amorphous Si22.2La14.5Sc1.5O48.1N13.6 was studied in ML-r2SCAN meta-GGA (remark: a learned potential made the glass), where its energy of formation equals -2.8 eV per atom.
Within ML-r2SCAN+rVV10, amorphous gallium-tellurium-selenium (5 at.% Ga, 11 at.% Te and 84 at.% Se) (remark: a learned potential made the glass) is found to have a density (d) of 4.5 g/cc.
RuAl(110)/SnS2 monolayer was studied in ML-r2SCAN+rVV10 with HSE06 band edges (remark: this method failed a lab check), where its n-type Schottky barrier equals 0.8 eV.
V_Cd in LiCuCdSiTe4 (space group I-4, tetragonal) was studied in ML-r2SCAN+rVV10 with HSE06 band edges (remark: further charges may be stable), where its (0/1-) level relative to the valence band maximum equals 0.1 eV.